Surrogate-model predictions for materials that may not exist (not calculations):

Calculations on In2GaAlSb4 in C2 with ML-r2SCAN meta-GGA yield a clamped-ion permittivity ε_∞ computed with the r2SCAN functional of 13.7.

With ML-r2SCAN meta-GGA, we obtain for LaPb3(CN2)2F5 in Cm, no. 8 a clamped-ion permittivity ε_∞ computed with the r2SCAN functional of 4.21.

With ML-r2SCAN meta-GGA, we obtain for Cu2BeGeS4 in I-4, no. 82 a clamped-ion permittivity ε_∞ computed with the r2SCAN functional of 7.91.

Calculations on BaSr2Al2Ni4O14 in R-3, no. 148 with ML-r2SCAN+U and HSE06 yield an electronic dielectric constant of 4.97.

Calculations on Li2PdBr4 in Cmce, no. 64 with ML-r2SCAN+rVV10 and HSE06 yield an electronic dielectric constant of 3.99.

Calculations on ZnNiSb2O5 in P-1, no. 2 with ML-r2SCAN+U and HSE06 yield an electronic dielectric constant of 4.42.

Calculations on Li3SrTaO5 in P-1, no. 2 with ML-r2SCAN meta-GGA yield a clamped-ion permittivity ε_∞ computed with the r2SCAN functional of 3.44.

Calculations on FrK3AtI3 in R3 with ML-r2SCAN and r2SCAN+rVV10 yield an electronic dielectric constant of 2.84.